Machine-learning estimates, not calculations

When Si on Al's site next to Sr on Al's site in alpha-Al2O3 [R-3c] is calculated with ML-HSE06 hybrid DFT, the binding energy for Si_Al (q = +1) + Sr_Al (q = -1) -> (Si_Al-Sr_Al) (q = 0) (isolated defects minus complex) is 0.67 eV.
We ran ML-predicted HSE06 hybrid DFT on the Li-vacancy pair (Li_i–V_N) in GaN (gallium(III) nitride) and found that its binding energy for V_N (q = +1) + Li_i (q = +1) -> (V_N-Li_i) (q = +2) (isolated defects minus complex) is -0.19 eV.
When the O-vacancy pair (O_i–V_Hf) in HfO2 (hafnia) [Pca2_1, no. 29] is calculated with ML-HSE06 hybrid DFT, the binding energy for V_Hf (q = -2) + O_i (q = 0) -> (V_Hf-O_i) (q = -2) (isolated defects minus complex) is 1.95 eV.
When interstitial Mo (Mo_i) diffusion in tetragonal zirconium dioxide (triply positive) is calculated with surrogate r2SCAN meta-GGA, the migration barrier is 2.41 eV.
When the Ta-Ge pair (Ta_Al–Ge_Al) in AlN (aluminum nitride) is calculated with ML-predicted HSE06 hybrid DFT, the binding energy for neutral pair from neutral constituents (isolated defects minus complex) is 1.68 eV.
We ran ML-estimated HSE06 hybrid DFT on the K-P pair (K_i–P_Si) in low quartz (silicon dioxide) and found that its binding energy for P_Si (q = -1) + K_i (q = +1) -> (P_Si-K_i) (q = 0) (isolated defects minus complex) is 2.17 eV.
We ran ML-HSE06 hybrid DFT on the Cl-Al pair (Cl_C–Al_Si) in 4H-silicon carbide and found that its binding energy for Al_Si (q = -1) + Cl_C (q = +3) -> (Al_Si-Cl_C) (q = +2) (isolated defects minus complex) is 2.08 eV.
When the N-H pair (N_i–H_i) in cubic indium(III) oxide is calculated with ML-estimated HSE06 hybrid DFT, the binding energy for H_i (q = +1) + N_i (q = -1) -> (H_i-N_i) (q = 0) (isolated defects minus complex) is 1.51 eV.
We ran estimated HSE06 hybrid DFT on a complex of B substituting for Zn and Ag substituting for Zn in ZnO (remark: shallow levels aren't counted) and found that its trap level E_t − E_v (+1/0) is 0.84 eV.
When the La-B pair (La_Ga–B_Ga) in monoclinic gallium(III) oxide is calculated with ML-estimated HSE06 hybrid DFT (remark: shallow levels aren't counted), the trap level E_t − E_v (+1/0) is 0.86 eV.
When diffusion of Si-site As via Si vacancies in Si (silicon) (doubly negative) is calculated with surrogate r2SCAN meta-GGA, the migration barrier is 1.08 eV.
We ran ML-estimated HSE06 hybrid DFT on the Li-La pair (Li_Zn–La_In) in InGaZnO4 (IGZO) [P2/m, no. 10] (ordered alloy phase) and found that its binding energy for neutral pair from neutral constituents (isolated defects minus complex) is 0.16 eV.
When Zr on O's site next to interstitial Cu in HfZrO4 [Pc] (an ordered alloy) is calculated with ML-estimated HSE06 hybrid DFT (remark: shallow levels aren't counted), the trap level E_t − E_v (+2/+1) is 3.46 eV.
We ran surrogate HSE06 hybrid DFT on the Fe-vacancy pair (Fe_i–V_O) in α-quartz germania [P3_121, no. 152] and found that its binding energy for V_O (q = 0) + Fe_i (q = 0) -> (V_O-Fe_i) (q = 0) (isolated defects minus complex) is 0.5 eV.
We ran ML-HSE06 hybrid DFT on the Te-Se pair (Te_P–Se_P) in GaP (gallium(III) phosphide) and found that its binding energy for Se_P (q = +1) + Te_P (q = +1) -> (Se_P-Te_P) (q = +2) (isolated defects minus complex) is -0.37 eV.
When C on Sn's site next to Li on Sn's site in rutile SnO2 [P42/mnm] is calculated with ML-predicted HSE06 hybrid DFT, the binding energy for C_Sn (q = 0) + Li_Sn (q = -3) -> (C_Sn-Li_Sn) (q = -3) (isolated defects minus complex) is 0.84 eV.